ML-r2SCAN predicts that hexagonal CsTi2TaS6 in P-62m has an E_f of -1.5 eV atom⁻¹.
ML-r²SCAN+U predicts that monoclinic Zr3O5 in P2_1/c has an E_f of -3.5 eV atom⁻¹.
ML-r2SCAN predicts that cubic CsHf2P3O12 in P2_13 has an E_f of -3.0 eV atom⁻¹.
ML-r²SCAN+rVV10 predicts that orthorhombic HfTi2N4 in Cmcm has an E_f of -1.8 eV atom⁻¹.
ML-r2SCAN predicts that hexagonal Cu2SnSb2 in P6_3/mmc has an E_f of 0.1 eV atom⁻¹.
ML-r²SCAN+rVV10 gives rhombohedral manganese antimony telluride in R-3m an E_f of -0.3 eV atom⁻¹.
ML-r2SCAN gives Ca3La2Si3 in Pbam an E_f of -0.6 eV atom⁻¹.
ML-r2SCAN gives La2Pt4AgGa3 in R-3m an E_f of -0.9 eV atom⁻¹.